CaGa2P2AuO10 [P3] | ML-r²SCAN+U | bulk modulus 85 GPa
Ba3Sr6Cd21Ir4Rh2 [I4/mmm] | ML-r²SCAN | bulk modulus 48.5 GPa
Re3Ti3MnB3 [P42/mnm] | ML-r²SCAN | bulk modulus 258 GPa
Y3O3(BO3) [Cmc2_1] | ML-r²SCAN+U | bulk modulus 143 GPa
CaPb3OSe3 [P4/mmm] | ML-r²SCAN+rVV10 | bulk modulus 57 GPa
Li3CoSnPbO8 [P-1] | ML-r²SCAN+rVV10 | bulk modulus 98 GPa
Zr2TiSe2 [I4/mmm] | ML-r²SCAN+rVV10 | bulk modulus 77 GPa
Ga8Ge7CO28 [P1] | ML-r²SCAN | bulk modulus 112 GPa
CaRu2As2 [I4/mmm] | ML-r²SCAN | bulk modulus 102 GPa
Cd3In4Pt3O15 [P6_3/mcm] | ML-r²SCAN | bulk modulus 156 GPa
K2PrSbS4 [Cm] | ML-r²SCAN+rVV10 | bulk modulus 33.4 GPa
ZrAsTe [C2/m] | ML-r²SCAN | bulk modulus 70 GPa